bilayer B2Te2O9 by ML-r2SCAN+rVV10 (remark: this method failed a lab check) -> separation work 0.428 J/m2
P-3m1 MgCl2(0001) on Pnma GeSe(001) by ML-r2SCAN+rVV10 with HSE06 band edges -> VBM of MgCl<sub>2</sub> relative to GeSe -4.06 eV
Bi<sub>2</sub>Se<sub>3</sub> monolayer/Ti<sub>2</sub>CCl<sub>2</sub> by ML-r2SCAN+rVV10 -> unrelaxed work of separation W<sub>sep</sub> 0.24 J/m2
CuSeF6 (P-1) by ML-r2SCAN+U -> estimated band-gap energy 1.36 eV
amorphous Ge68Al32 oxide by ML-r2SCAN+rVV10 (remark: a learned potential made the glass) -> elastic modulus 68 GPa
glassy Si<sub>0.8</sub>Ta<sub>0.2</sub>O<sub>x</sub> by ML-r2SCAN+rVV10 (remark: a learned potential made the glass) -> ΔE<sub>form</sub> -2.97 eV/atom
Ca<sub>5</sub>YPt<sub>6</sub> (Cmmm) by ML-DFT (r2SCAN) -> ħω_p 4.64 eV
Ta<sub>2</sub>C(0001) [P-3m1]/Nb<sub>2</sub>O<sub>5</sub>(100) [C2/c], fit 2 by ML-r2SCAN+rVV10 (remark: this method failed a lab check) -> interface separation energy 3.58 J/m2
K5HoIn4Si2Sn2O18 (C2/c) by ML-DFT (r2SCAN) -> CBM effective mass 0.42 m_0
Ag3F8 (P21/c) by ML-r2SCAN+rVV10 and HSE06 -> static dielectric constant ε<sub>0</sub> 5.70
a-HfO<sub>2</sub>–largely disordered CaTi interface by ML-DFT (r2SCAN) (remark: a learned potential made the glass) -> unrelaxed work of separation 3.82 J/m2
BeZnSi<sub>2</sub>As<sub>4</sub> (I-4), As vacancy (VAs) by ML-hybrid DFT (HSE06) (remark: further charges may be stable) -> ε(+/0) − E<sub>v</sub> 0.50 eV